1. Si₂₁.₀₃La₁₃.₉Ti₀.₇₁O₆₄.₃₅ glass: ML-r2SCAN (remark: a learned potential made the glass) ΔE_form -3.28 eV per atom
2. Mg₂₄.₂Al₁₅.₂Ta₃.₉O₅₆.₇ glass: ML-r2SCAN (remark: a learned potential made the glass) ΔE_form -2.96 eV per atom
3. amorphous As15Ga9Ge8Se68: ML-r²SCAN+D3 (remark: a learned potential made the glass) ΔE_form -0.17 eV per atom
4. amorphous Si51Ti43Ho6 oxide: ML-r2SCAN (remark: a learned potential made the glass) ΔE_form -2.99 eV per atom
5. Si₁₆.₈Al₁₀.₆Y₉.₂O₆₃.₄ glass: ML-r2SCAN (remark: a learned potential made the glass) ΔE_form -3.20 eV per atom
6. amorphous As12Ti23Te65: ML-r²SCAN+D3 (remark: a learned potential made the glass) ΔE_form -0.24 eV per atom
7. amorphous As38Si29Te26Se7: ML-r²SCAN+D3 (remark: a learned potential made the glass) ΔE_form 0.01 eV per atom
8. SiSbSe glass (atomic ratio Si:Sb:Se = 18:4:78): ML-r²SCAN+D3 (remark: a learned potential made the glass) ΔE_form -0.19 eV per atom
9. Si₁₆.₃La₁₁.₇Sr₁₀.₉O₆₁.₁ glass: ML-r2SCAN (remark: a learned potential made the glass) ΔE_form -3.32 eV per atom
10. Si₂₉.₂Y₆Mg₂.₂O₄₈.₁N₁₄.₄ glass: ML-r2SCAN (remark: a learned potential made the glass) ΔE_form -2.56 eV per atom
11. amorphous Si65Al23Y12 oxynitride with 6% N: ML-r2SCAN (remark: a learned potential made the glass) ΔE_form -2.92 eV per atom
12. amorphous Si58Sr21Y21 oxide: ML-r2SCAN (remark: a learned potential made the glass) ΔE_form -3.22 eV per atom